Estimated by a model fitted to DFT

ML-estimated HSE06 predicts that interstitial Cu next to interstitial Ni in alpha-Al2O3 (R-3c) has an association energy for (Cu_i–Ni_i)⁺⁴ from Cu_i⁺² + Ni_i⁺² (positive means attraction) of -1.19 eV.

surrogate r2SCAN gives interstitial C (C_i) diffusion in monoclinic HfO2 (P21/c, No. 14) (monoclinic, net charge 0) a migration barrier of 2.11 eV.

ML-HSE06 gives a complex of a Be-for-Ga substitution and O at an interstitial site (Be_Ga–O_i) in wurtzite GaN (P63mc, No. 186) (remark: shallow levels aren't counted) a (0/-1) acceptor level above the valence band of 1.11 eV.

ML-estimated HSE06 gives a complex of a Fe-for-Al substitution and interstitial N (Fe_Al–N_i) in wurtzite AlN an association energy for (Fe_Al–N_i)⁻² from Fe_Al⁻¹ + N_i⁻¹ (positive means attraction) of 0.29 eV.

estimated HSE06 predicts that a complex of Be at an interstitial site and vanadium at an interstitial site in zinc-blende InP (remark: shallow levels aren't counted) has a (+2/+1) double donor level above the valence band of 0.93 eV.

ML-HSE06 gives a complex of a Se-for-O substitution and a Si-for-O substitution (SeO–SiO) in cubic Sc2O3 an association energy for neutral defects (positive means attraction) of 1.12 eV.

ML-r2SCAN predicts that diffusion of Zr-site As via Zr vacancies in tetragonal ZrO2 (P42/nmc, No. 137) (tetragonal, triply negative) has a migration barrier of 3.04 eV.

ML-estimated HSE06 predicts that Ti migration by the interstitial mechanism in SiC (P63mc) (4H, charge +1) has a migration barrier of 3.08 eV.